{"formula": "AlAs0.8125Sb0.1875/In0.1875Al0.8125As0.625Sb0.375 on GaAs(001)", "xc": "ML-HSE06 + SOC", "remark": "this method failed a lab check", "ΔEc (In0.1875Al0.8125As0.625Sb0.375 relative to AlAs0.8125Sb0.1875) [eV]": 0.04}
{"formula": "Cu2BeSiTe2S2", "sg": "C2, no. 5", "xc": "ML-r2SCAN, averaged at 300 K, over all directions", "avg. mh* [m_e]": 0.57}
{"formula": "TiTe2/single-layer GaTe junction", "xc": "ML-r2SCAN+rVV10", "unrelaxed W_sep [J/m²]": 0.24}
{"formula": "C12F15N5O3", "sg": "P-1, no. 2", "xc": "ML-r2SCAN+rVV10", "estimated energy gap [eV]": 3.15}